Machine-learning estimates for real and hypothetical materials

[ML-HSE06+SOC] MgSe/MgS0.5625Te0.4375 on GaAs0.5625Sb0.4375(001) (remark: this method failed a lab check): CBO (MgS₀.₅₆₂₅Te₀.₄₃₇₅ − MgSe) = 0.26 eV
[ML-r2SCAN+rVV10] K₂PuBr₂F₄ [P6₃/mcm]: effective mass of a hole (m*_h) = 4.1 m_0
[ML-DD-RSH-CAM] ordered Ga₀.₅Al₀.₅Sb [I-42d], antimony-site tellurium (Te_Sb) (remark: further charges may be stable): (+/0) CTL above the VBM = 1.43 eV
[ML-r2SCAN+rVV10] Zn(0001)/TiB(210) (FeB type) (remark: this method failed a lab check): interfacial work of separation = 2.56 J/m^2
[ML-DFT-HSE06] dicalcium silicate (Ca₂SiO₄) [Pc], (010) surface, from the bulk band edges: valence band maximum below the vacuum level = 6.76 eV
[ML-r2SCAN+rVV10] amorphous Si₀.₄₇Ca₀.₂₉Hf₀.₂₄OxNy (N/(N+O) = 0.19) (remark: a learned potential made the glass): per-atom formation energy = -2.91 eV per atom
[ML-DFT-PBEsol] CoSnTa2O8 [Cmmm], (111) surface: E_surf = 1.15 J/m^2
[ML-HSEsol] Mo₃Si₄Te₃ [Im-3m] (remark: without LO-TO splitting): maximum zone-center phonon frequency (no LO-TO splitting) = 413 1/cm